Surrogate-model predictions for possibly hypothetical materials (not simulated directly):

## In0.1875Ga0.8125N/In0.375Al0.625N on ZnO(10−10)
ML-HSE06 + spin-orbit coupling results
remark: this method failed a lab check
valence-band offset (In0.1875Ga0.8125N minus In0.375Al0.625N): 0.2 eV